Machine-learning estimates, not calculations

Within estimated r2SCAN+rVV10, NbAu2(10-10) (P6/mmm) on a CrB4(101) (Pnnm) substrate is found to have a W_sep of 4.18 J/m².
PdGe(011) (Pnma) on a MoC(11-20) (P-6m2) substrate was studied in estimated r2SCAN+rVV10, where its W_sep equals 2.63 J/m².
ScSe(100) (Fm-3m) on a TaAs2(10-1) (C2/m) substrate was studied in estimated r2SCAN+rVV10, where its W_sep equals 1.4 J/m².
Within estimated r2SCAN+rVV10, Fd-3m Si(100) on P-3m1 Ag2BaS2(0001) is found to have a W_sep of 0.96 J/m².
Within estimated r2SCAN+rVV10, TaB(001) (Cmcm) on a BaZrO3(100) (Pm-3m) substrate (remark: this method failed a lab check: work of separation) is found to have a W_sep of 2.56 J/m².
LaOF(100) (P4/nmm) on a SrZrO3(010) (Pnma) substrate was studied in estimated r2SCAN+rVV10, where its W_sep equals 1.36 J/m².
TiSi2(001) (Fddd) on a PbTiO3(100) (P4mm) substrate was studied in estimated r2SCAN+rVV10 (remark: this method failed a lab check: work of separation), where its W_sep equals 1.7 J/m².
Pd7Se4(010) (P21212) on a Mo2C(010) (Pbcn) substrate was studied in estimated r2SCAN+rVV10, where its W_sep equals 3.56 J/m².
FeRh(110) (Pm-3m) on a MoC(10-10) (P-6m2) substrate was studied in estimated r2SCAN+rVV10, where its W_sep equals 4.49 J/m².
LaCd(110) (Pm-3m) on a CoF2(100) (P42/mnm) substrate was studied in estimated r2SCAN+rVV10 (remark: this method failed a lab check: work of separation), where its W_sep equals 2.3 J/m².
Ag2O(110) (Pn-3m) on a LaLuO3(100) (Pnma) substrate was studied in estimated r2SCAN+rVV10, where its W_sep equals 1.47 J/m².
Within estimated r2SCAN+rVV10, Al(110) (Fm-3m) on a ScNi2(110) (Fd-3m) substrate is found to have a W_sep of 4.35 J/m².
Within estimated r2SCAN+rVV10, PtAl(110) (P213) on a Ca3BiN(110) (Pm-3m) substrate (remark: this method failed a lab check: work of separation) is found to have a W_sep of 2.28 J/m².
P-421c Pd4Se(100) on Pnma GeSe(001) was studied in estimated r2SCAN+rVV10 (remark: this method failed a lab check: work of separation), where its W_sep equals 1.91 J/m².
Within estimated r2SCAN+rVV10, Ag(001) bonded to NbO(110) (niobium monoxide type) (remark: this method has passed no lab check, and failed one on pairs that react) is found to have a W_sep of 2.04 J/m².
TaSi2(0001) (P6422) on an ErAs(100) (Fm-3m) substrate was studied in estimated r2SCAN+rVV10, where its W_sep equals 2.06 J/m².